Learned estimates of DFT results for materials that may not exist:

crystal, method, remark, result
"CaZrₓGe₁₋ₓO₃ (x = 0.5)/BiGaₓSc₁₋ₓO₃ (x = 0.25) heterojunction, (001) orientation, at the in-plane lattice constant of SrTiO₃", an ML model of a dielectric-dependent hybrid + spin-orbit coupling, this method failed a lab check, valence band step from BiGa₀.₂₅Sc₀.₇₅O₃ to CaZr₀.₅Ge₀.₅O₃ -1.61 eV
β-AlIn0.25Ga0.75O3/β-Al1.5In0.25Ga0.25O3 on β-AlIn0.25Ga0.75O3(001), an ML model of a dielectric-dependent hybrid + spin-orbit coupling, this method failed a lab check, valence band step from β-Al₁.₅In₀.₂₅Ga₀.₂₅O₃ to β-AlIn₀.₂₅Ga₀.₇₅O₃ 0.16 eV
"β-AlₓIn₁₋ₓGaO₃ (x = 0.75)/β-(AlₓIn₁₋ₓ)₂O₃ (x = 0.75) heterojunction, (010) orientation, at the in-plane lattice constant of β-Ga₂O₃", an ML model of a dielectric-dependent hybrid + spin-orbit coupling, this method failed a lab check, valence band step from β-Al₁.₅In₀.₅O₃ to β-Al₀.₇₅In₀.₂₅GaO₃ 0.25 eV
K0.5Na0.5Ta0.75Nb0.25O3/Ca0.5Pb0.5Sn0.5Ti0.5O3 on LaScO3(001), an ML model of a dielectric-dependent hybrid + spin-orbit coupling, this method failed a lab check, valence band step from Ca₀.₅Pb₀.₅Sn₀.₅Ti₀.₅O₃ to K₀.₅Na₀.₅Ta₀.₇₅Nb₀.₂₅O₃ -0.88 eV
"β-(InₓGa₁₋ₓ)₂O₃ (x = 0.25)/β-AlGaO₃ heterojunction, (010) orientation, at the in-plane lattice constant of β-Al₀.₇₅In₀.₅Ga₀.₇₅O₃", an ML model of a dielectric-dependent hybrid + spin-orbit coupling, this method failed a lab check, valence band step from β-AlGaO₃ to β-In₀.₅Ga₁.₅O₃ 0.00 eV
β-Al1.25Ga0.75O3/β-Al1.5In0.25Ga0.25O3 on β-AlIn0.25Ga0.75O3(001), an ML model of a dielectric-dependent hybrid + spin-orbit coupling, this method failed a lab check, valence band step from β-Al₁.₅In₀.₂₅Ga₀.₂₅O₃ to β-Al₁.₂₅Ga₀.₇₅O₃ 0.08 eV
"β-AlInₓGa₁₋ₓO₃ (x = 0.5)/β-AlGaO₃ heterojunction, (001) orientation, at the in-plane lattice constant of β-Al₁.₂₅In₀.₂₅Ga₀.₅O₃", an ML model of a dielectric-dependent hybrid + spin-orbit coupling, this method failed a lab check, valence band step from β-AlGaO₃ to β-AlIn₀.₅Ga₀.₅O₃ 0.23 eV
YInO3/LaScO3 on La0.5Bi0.5GaO3(001), an ML model of a dielectric-dependent hybrid + spin-orbit coupling, this method failed a lab check, valence band step from LaScO₃ to YInO₃ 0.14 eV
Sr0.5Pb0.5ZrO3/AgNb0.75Sb0.25O3 on SrZrO3(001), an ML model of a dielectric-dependent hybrid + spin-orbit coupling, this method failed a lab check, valence band step from AgNb₀.₇₅Sb₀.₂₅O₃ to Sr₀.₅Pb₀.₅ZrO₃ 0.28 eV
"SrTiO₃/AgTaO₃ heterojunction, (001) orientation, at the in-plane lattice constant of BaSnO₃", an ML model of a dielectric-dependent hybrid + spin-orbit coupling, this method failed a lab check, valence band step from AgTaO₃ to SrTiO₃ -0.07 eV
"SrSnO₃/LaₓBi₁₋ₓScO₃ (x = 0.5) heterojunction, (001) orientation, at the in-plane lattice constant of GdScO₃", an ML model of a dielectric-dependent hybrid + spin-orbit coupling, this method failed a lab check, valence band step from La₀.₅Bi₀.₅ScO₃ to SrSnO₃ -1.56 eV
"β-AlGaO₃/β-Sc₂O₃ heterojunction, (010) orientation, at the in-plane lattice constant of β-Al₀.₅In₀.₂₅Ga₁.₂₅O₃", an ML model of a dielectric-dependent hybrid + spin-orbit coupling, this method failed a lab check, valence band step from β-Sc₂O₃ to β-AlGaO₃ -0.08 eV
β-Al0.5Ga1.5O3/β-Al1.25In0.25Ga0.5O3 on β-Al1.25In0.25Ga0.5O3(001), an ML model of a dielectric-dependent hybrid + spin-orbit coupling, this method failed a lab check, valence band step from β-Al₁.₂₅In₀.₂₅Ga₀.₅O₃ to β-Al₀.₅Ga₁.₅O₃ 0.21 eV
"KₓNa₁₋ₓTaO₃ (x = 0.5)/LaAlₓSc₁₋ₓO₃ (x = 0.25) heterojunction, (001) orientation, at the in-plane lattice constant of KNbO₃", an ML model of a dielectric-dependent hybrid + spin-orbit coupling, this method failed a lab check, valence band step from LaAl₀.₂₅Sc₀.₇₅O₃ to K₀.₅Na₀.₅TaO₃ -0.12 eV
"β-Ga₂O₃/β-AlₓIn₁₋ₓGaO₃ (x = 0.5) heterojunction, (010) orientation, at the in-plane lattice constant of β-Al₁.₅Ga₀.₅O₃", an ML model of a dielectric-dependent hybrid + spin-orbit coupling, this method failed a lab check, valence band step from β-Al₀.₅In₀.₅GaO₃ to β-Ga₂O₃ -0.30 eV
"KTaO₃/K₀.₅Na₀.₅Ta₀.₂₅Nb₀.₇₅O₃ heterojunction, (001) orientation, at the in-plane lattice constant of SrHf₀.₂₅Ti₀.₇₅O₃", an ML model of a dielectric-dependent hybrid + spin-orbit coupling, this method failed a lab check, valence band step from K₀.₅Na₀.₅Ta₀.₂₅Nb₀.₇₅O₃ to KTaO₃ -0.19 eV
β-Al1.5In0.5O3/β-Al0.75In0.25GaO3 on β-Al0.75Ga1.25O3(010), an ML model of a dielectric-dependent hybrid + spin-orbit coupling, this method failed a lab check, valence band step from β-Al₀.₇₅In₀.₂₅GaO₃ to β-Al₁.₅In₀.₅O₃ -0.25 eV
"β-(InₓGa₁₋ₓ)₂O₃ (x = 0.125)/β-Al₀.₂₅In₀.₅Ga₁.₂₅O₃ heterojunction, (010) orientation, at the in-plane lattice constant of β-Al₀.₂₅In₀.₂₅Ga₁.₅O₃", an ML model of a dielectric-dependent hybrid + spin-orbit coupling, this method failed a lab check, valence band step from β-Al₀.₂₅In₀.₅Ga₁.₂₅O₃ to β-In₀.₂₅Ga₁.₇₅O₃ -0.16 eV
"β-(InₓGa₁₋ₓ)₂O₃ (x = 0.125)/β-(AlₓGa₁₋ₓ)₂O₃ (x = 0.375) heterojunction, (001) orientation, at the in-plane lattice constant of β-Al₀.₅Ga₁.₅O₃", an ML model of a dielectric-dependent hybrid + spin-orbit coupling, this method failed a lab check, valence band step from β-Al₀.₇₅Ga₁.₂₅O₃ to β-In₀.₂₅Ga₁.₇₅O₃ 0.09 eV
BaZr0.5Ti0.5O3/SrSnO3 on Ba0.5Pb0.5TiO3(001), an ML model of a dielectric-dependent hybrid + spin-orbit coupling, this method failed a lab check, valence band step from SrSnO₃ to BaZr₀.₅Ti₀.₅O₃ 0.64 eV
"KTaO₃/SrₓPb₁₋ₓSnO₃ (x = 0.5) heterojunction, (001) orientation, at the in-plane lattice constant of SrZr₀.₇₅Ge₀.₂₅O₃", an ML model of a dielectric-dependent hybrid + spin-orbit coupling, this method failed a lab check, valence band step from Sr₀.₅Pb₀.₅SnO₃ to KTaO₃ -0.44 eV
LaScO3/Ba0.5Sr0.5HfO3 on YInO3(001), an ML model of a dielectric-dependent hybrid + spin-orbit coupling, this method failed a lab check, valence band step from Ba₀.₅Sr₀.₅HfO₃ to LaScO₃ 0.48 eV
"PbSnO₃/KTaₓNb₁₋ₓO₃ (x = 0.75) heterojunction, (001) orientation, at the in-plane lattice constant of K₀.₅Ag₀.₅NbO₃", an ML model of a dielectric-dependent hybrid + spin-orbit coupling, this method failed a lab check, valence band step from KTa₀.₇₅Nb₀.₂₅O₃ to PbSnO₃ 0.56 eV
"SrₓCa₁₋ₓHfO₃ (x = 0.5)/Ba₀.₅Sr₀.₅Sn₀.₇₅Ge₀.₂₅O₃ heterojunction, (001) orientation, at the in-plane lattice constant of BaTiO₃", an ML model of a dielectric-dependent hybrid + spin-orbit coupling, this method failed a lab check, valence band step from Ba₀.₅Sr₀.₅Sn₀.₇₅Ge₀.₂₅O₃ to Sr₀.₅Ca₀.₅HfO₃ 0.01 eV
La0.5Y0.5Al0.75In0.25O3/KTa0.25Nb0.75O3 on Ba0.5Ca0.5TiO3(001), an ML model of a dielectric-dependent hybrid + spin-orbit coupling, this method failed a lab check, valence band step from KTa₀.₂₅Nb₀.₇₅O₃ to La₀.₅Y₀.₅Al₀.₇₅In₀.₂₅O₃ -0.18 eV
"β-(AlₓGa₁₋ₓ)₂O₃ (x = 0.125)/β-Al₁.₂₅In₀.₂₅Ga₀.₅O₃ heterojunction, (001) orientation, at the in-plane lattice constant of β-AlGaO₃", an ML model of a dielectric-dependent hybrid + spin-orbit coupling, this method failed a lab check, valence band step from β-Al₁.₂₅In₀.₂₅Ga₀.₅O₃ to β-Al₀.₂₅Ga₁.₇₅O₃ 0.16 eV
PbHfO3/PbHf0.75Ti0.25O3 on PrScO3(001), an ML model of a dielectric-dependent hybrid + spin-orbit coupling, this method failed a lab check, valence band step from PbHf₀.₇₅Ti₀.₂₅O₃ to PbHfO₃ 0.00 eV
"BaTiO₃/CaₓPb₁₋ₓSnO₃ (x = 0.5) heterojunction, (001) orientation, at the in-plane lattice constant of SrTiO₃", an ML model of a dielectric-dependent hybrid + spin-orbit coupling, this method failed a lab check, valence band step from Ca₀.₅Pb₀.₅SnO₃ to BaTiO₃ -0.58 eV
BaSnO3/Sr0.5Pb0.5HfO3 on BaSnO3(001), an ML model of a dielectric-dependent hybrid + spin-orbit coupling, this method failed a lab check, valence band step from Sr₀.₅Pb₀.₅HfO₃ to BaSnO₃ -1.24 eV
"β-Al₀.₇₅In₀.₅Ga₀.₇₅O₃/β-AlGaO₃ heterojunction, (010) orientation, at the in-plane lattice constant of β-Ga₂O₃", an ML model of a dielectric-dependent hybrid + spin-orbit coupling, this method failed a lab check, valence band step from β-AlGaO₃ to β-Al₀.₇₅In₀.₅Ga₀.₇₅O₃ 0.05 eV
Sr0.5Pb0.5HfO3/BiYO3 on KSbO3(001), an ML model of a dielectric-dependent hybrid + spin-orbit coupling, this method failed a lab check, valence band step from BiYO₃ to Sr₀.₅Pb₀.₅HfO₃ -0.31 eV
KTa0.25Sb0.75O3/KTa0.5Nb0.5O3 on KTaO3(001), an ML model of a dielectric-dependent hybrid + spin-orbit coupling, this method failed a lab check, valence band step from KTa₀.₅Nb₀.₅O₃ to KTa₀.₂₅Sb₀.₇₅O₃ -0.37 eV